Estimates, from a fitted model

TbBrSb (room temperature) — ML-estimated Vickers hardness: 3.8 GPa
LuCo2Si2 (I4/mmm, no. 139) (room temperature) — ML-estimated Vickers hardness: 13 GPa